{"compound": "a-GeSbTeSe (atomic ratio Ge:Sb:Te:Se = 41:4:5:50)", "method": "ML-r2SCAN+D3", "remark": "a learned potential made the glass", "energy of formation [eV atom⁻¹]": -0.13}
{"compound": "a-Al–Si–La–O–N (21.4 at.% Al, 15.8 at.% Si, 3.2 at.% La, 41.7 at.% O and 17.9 at.% N)", "method": "ML-DFT-r2SCAN", "remark": "a learned potential made the glass", "energy of formation [eV atom⁻¹]": -2.48}
{"compound": "a-SiAsSbTeS (atomic ratio Si:As:Sb:Te:S = 10:23:13:7:47)", "method": "ML-r2SCAN+D3", "remark": "a learned potential made the glass", "energy of formation [eV atom⁻¹]": -0.23}
{"compound": "a-GeSiSeS (atomic ratio Ge:Si:Se:S = 7:19:57:17)", "method": "ML-r2SCAN+D3", "remark": "a learned potential made the glass", "energy of formation [eV atom⁻¹]": -0.31}
{"compound": "a-GeAsS (atomic ratio Ge:As:S = 17:10:73)", "method": "ML-r2SCAN+D3", "remark": "a learned potential made the glass", "energy of formation [eV atom⁻¹]": -0.14}
{"compound": "a-Ti–Ge–O–N (19 at.% Ti, 15.5 at.% Ge, 58.3 at.% O and 7.2 at.% N)", "method": "ML-DFT-r2SCAN", "remark": "a learned potential made the glass", "energy of formation [eV atom⁻¹]": -2.35}
{"compound": "a-GeNTeSe (atomic ratio Ge:N:Te:Se = 6:20:66:8)", "method": "ML-r2SCAN+D3", "remark": "a learned potential made the glass", "energy of formation [eV atom⁻¹]": -0.05}
{"compound": "a-SiAsSbSeS (atomic ratio Si:As:Sb:Se:S = 3:58:7:16:16)", "method": "ML-r2SCAN+D3", "remark": "a learned potential made the glass", "energy of formation [eV atom⁻¹]": 0.00}
{"compound": "a-SiTeSe (atomic ratio Si:Te:Se = 56:4:40)", "method": "ML-r2SCAN+D3", "remark": "a learned potential made the glass", "energy of formation [eV atom⁻¹]": -0.25}
{"compound": "a-GeTeSe (atomic ratio Ge:Te:Se = 21:8:71)", "method": "ML-r2SCAN+D3", "remark": "a learned potential made the glass", "energy of formation [eV atom⁻¹]": -0.09}
{"compound": "a-Sr–Mg–Si–O (19.9 at.% Sr, 15.8 at.% Mg, 9.5 at.% Si and 54.8 at.% O)", "method": "ML-DFT-r2SCAN", "remark": "a learned potential made the glass", "energy of formation [eV atom⁻¹]": -3.04}
{"compound": "amorphous Si68Sr32 oxide", "method": "ML-DFT-r2SCAN", "remark": "a learned potential made the glass", "energy of formation [eV atom⁻¹]": -3.06}
{"compound": "a-GeAsTeSe (atomic ratio Ge:As:Te:Se = 41:6:42:11)", "method": "ML-r2SCAN+D3", "remark": "a learned potential made the glass", "energy of formation [eV atom⁻¹]": 0.03}
{"compound": "amorphous Si65La29Ti6 oxide", "method": "ML-DFT-r2SCAN", "remark": "a learned potential made the glass", "energy of formation [eV atom⁻¹]": -3.17}
{"compound": "amorphous Si70Sc30 oxynitride with 40% N", "method": "ML-DFT-r2SCAN", "remark": "a learned potential made the glass", "energy of formation [eV atom⁻¹]": -2.32}
{"compound": "a-Ga–Sc–Y–O (27.2 at.% Ga, 9.2 at.% Sc, 3.6 at.% Y and 60 at.% O)", "method": "ML-DFT-r2SCAN", "remark": "a learned potential made the glass", "energy of formation [eV atom⁻¹]": -2.66}
{"compound": "a-GeTeS (atomic ratio Ge:Te:S = 30:66:4)", "method": "ML-r2SCAN+D3", "remark": "a learned potential made the glass", "energy of formation [eV atom⁻¹]": 0.05}
{"compound": "a-GeSbSe (atomic ratio Ge:Sb:Se = 6:15:79)", "method": "ML-r2SCAN+D3", "remark": "a learned potential made the glass", "energy of formation [eV atom⁻¹]": -0.04}
{"compound": "a-La–Y–Si–O (16.8 at.% La, 11.8 at.% Y, 9.5 at.% Si and 61.9 at.% O)", "method": "ML-DFT-r2SCAN", "remark": "a learned potential made the glass", "energy of formation [eV atom⁻¹]": -3.47}
{"compound": "a-Al–Mg–Ta–O (26 at.% Al, 6.6 at.% Mg, 6.2 at.% Ta and 61.2 at.% O)", "method": "ML-DFT-r2SCAN", "remark": "a learned potential made the glass", "energy of formation [eV atom⁻¹]": -3.06}
{"compound": "a-MgSbSe (atomic ratio Mg:Sb:Se = 11:17:72)", "method": "ML-r2SCAN+D3", "remark": "a learned potential made the glass", "energy of formation [eV atom⁻¹]": -0.23}
{"compound": "amorphous Ge40Si6S54", "method": "ML-r2SCAN+D3", "remark": "a learned potential made the glass", "energy of formation [eV atom⁻¹]": -0.27}
{"compound": "amorphous Al46Ti34La20 oxide", "method": "ML-DFT-r2SCAN", "remark": "a learned potential made the glass", "energy of formation [eV atom⁻¹]": -3.24}
{"compound": "a-GaGeSe (atomic ratio Ga:Ge:Se = 13:6:81)", "method": "ML-r2SCAN+D3", "remark": "a learned potential made the glass", "energy of formation [eV atom⁻¹]": -0.16}
{"compound": "a-Sr–Si–Y–O (25.1 at.% Sr, 12.3 at.% Si, 5.1 at.% Y and 57.4 at.% O)", "method": "ML-DFT-r2SCAN", "remark": "a learned potential made the glass", "energy of formation [eV atom⁻¹]": -3.23}
{"compound": "a-GeAsSe (atomic ratio Ge:As:Se = 40:8:52)", "method": "ML-r2SCAN+D3", "remark": "a learned potential made the glass", "energy of formation [eV atom⁻¹]": -0.12}
{"compound": "a-GeAsSe (atomic ratio Ge:As:Se = 24:27:49)", "method": "ML-r2SCAN+D3", "remark": "a learned potential made the glass", "energy of formation [eV atom⁻¹]": -0.07}
{"compound": "a-La–Si–O (19.4 at.% La, 17.2 at.% Si and 63.4 at.% O)", "method": "ML-DFT-r2SCAN", "remark": "a learned potential made the glass", "energy of formation [eV atom⁻¹]": -3.39}
{"compound": "amorphous As18Sb14Se68", "method": "ML-r2SCAN+D3", "remark": "a learned potential made the glass", "energy of formation [eV atom⁻¹]": -0.05}
{"compound": "a-Al–Mg–Si–Ti–O (18.4 at.% Al, 13.5 at.% Mg, 7.4 at.% Si, 1.6 at.% Ti and 59.1 at.% O)", "method": "ML-DFT-r2SCAN", "remark": "a learned potential made the glass", "energy of formation [eV atom⁻¹]": -3.02}
{"compound": "a-Si–Y–O–N (32.6 at.% Si, 5.8 at.% Y, 37 at.% O and 24.6 at.% N)", "method": "ML-DFT-r2SCAN", "remark": "a learned potential made the glass", "energy of formation [eV atom⁻¹]": -2.21}
{"compound": "a-Si–Y–Sc–O–N (24.8 at.% Si, 7 at.% Y, 5.2 at.% Sc, 53.6 at.% O and 9.5 at.% N)", "method": "ML-DFT-r2SCAN", "remark": "a learned potential made the glass", "energy of formation [eV atom⁻¹]": -2.87}